Estimates for ideal, clean interfaces

## Ho(10-10) on a Hf3AlN(021) substrate
ML-r2SCAN+rVV10 results
work of separation: 3.3 J/m²

## P-6m2 NbN(10-11) on R-3m Y2C(10-14)
ML-r2SCAN+rVV10 results
work of separation: 3.2 J/m²

## film of Pt(111) on WSi-terminated W5Si3(110)
ML-r2SCAN+rVV10 results
remark: this method has passed no lab check, and failed one on pairs that react
work of separation: 5.2 J/m²

## Ta2O5(100) on a TiO2(110) [P4_2/mnm] substrate
ML-r2SCAN+rVV10 results
work of separation: 1 J/m²

## TmIn3(100) on a ZrSiSe(001) substrate
ML-r2SCAN+rVV10 results
work of separation: 0.9 J/m²

## Rh(100) on a Zr3Ge(100) substrate
ML-r2SCAN+rVV10 results
work of separation: 5.2 J/m²

## ScB2(11-20) on a SrMg2As2(10-11) substrate
ML-r2SCAN+rVV10 results
remark: this method failed a lab check: work of separation
work of separation: 1.4 J/m²

## LiPb(10-11) on a ThCl4(101) substrate
ML-r2SCAN+rVV10 results
remark: this method failed a lab check: work of separation
work of separation: 0.6 J/m²

## film of Os(0001) on zinc blende-type SiC(110)
ML-r2SCAN+rVV10 results
remark: this method failed its lab check
work of separation: 4.1 J/m²

## I4/mcm Hf2Ge(112) on Pm-3m YbHg(111)
ML-r2SCAN+rVV10 results
work of separation: 2.6 J/m²

## P-3m1 Co2AlSi2(11-20) on Pm-3n Nb3Sn(110)
ML-r2SCAN+rVV10 results
work of separation: 4 J/m²

## Sm(0001) on a Ti2O(01-11) substrate
ML-r2SCAN+rVV10 results
work of separation: 2.5 J/m²

## P42/nmc HfO2(001) on P63mc CdBr2(0001) [4H polytype]
ML-r2SCAN+rVV10 results
work of separation: 0.3 J/m²

## Pm-3m LaCd(111) on I4/mmm TiH2(101)
ML-r2SCAN+rVV10 results
work of separation: 1.5 J/m²

## tetragonal YSi2(001) on an InN(10-10) substrate
ML-r2SCAN+rVV10 results
remark: this method failed a lab check: work of separation
work of separation: 1.9 J/m²

## P6/mmm MgB2(10-11) on P63/mmc AlTi4N3(0001)
ML-r2SCAN+rVV10 results
work of separation: 4.2 J/m²

## Fm-3m HfN(100) on I41/a HfGeO4(001)
ML-r2SCAN+rVV10 results
remark: this method failed a lab check: work of separation
work of separation: 2.6 J/m²

## Ni(111) on a ScNiBi(110) substrate
ML-r2SCAN+rVV10 results
remark: this method failed a lab check: work of separation
work of separation: 3 J/m²

## Fm-3m Al(111) on I4/mmm Gd2BiO2(001)
ML-r2SCAN+rVV10 results
work of separation: 2 J/m²

## PtGe2(010) on a hexagonal BN(0001) substrate
ML-r2SCAN+rVV10 results
remark: this method failed a lab check: work of separation
work of separation: 0.3 J/m²

## V3B4(001) on a TaAs(103) substrate
ML-r2SCAN+rVV10 results
work of separation: 3.5 J/m²

## δ-NbN(100) on a Pt(110) substrate
ML-r2SCAN+rVV10 results
work of separation: 3.4 J/m²

## Nb2AlC(0001) on a TaB2(10-11) substrate
ML-r2SCAN+rVV10 results
work of separation: 5 J/m²

## F-43m ZnTe(110) on Pbca PdSe2(001)
ML-r2SCAN+rVV10 results
work of separation: 0.2 J/m²

## Fm-3m Ag(110) on C2/m TiO(20-1)
ML-r2SCAN+rVV10 results
work of separation: 1.8 J/m²

## Ta2C(0001) on a Ge4As2Te7(0001) substrate
ML-r2SCAN+rVV10 results
remark: this method failed a lab check: work of separation
work of separation: 2.2 J/m²

## CuAu(001) on a PtSi(011) substrate
ML-r2SCAN+rVV10 results
work of separation: 3.1 J/m²

## NiAl(110) on RuO2(100) (rutile structure)
ML-r2SCAN+rVV10 results
remark: this method has passed no lab check, and failed one on pairs that react
work of separation: 2.9 J/m²

## Pd7Se4(110) on a LaZn5(10-10) substrate
ML-r2SCAN+rVV10 results
work of separation: 3 J/m²

## Fm-3m HfB12(100) on I222 Ag2BaSnSe4(001)
ML-r2SCAN+rVV10 results
remark: this method failed a lab check: work of separation
work of separation: 1.6 J/m²

## film of Ga(010) on Mo2N(100)
ML-r2SCAN+rVV10 results
remark: this method has passed no lab check, and failed one on pairs that react
work of separation: 2.7 J/m²

## Ti2AlC(0001) on a MnPd(110) substrate
ML-r2SCAN+rVV10 results
work of separation: 4 J/m²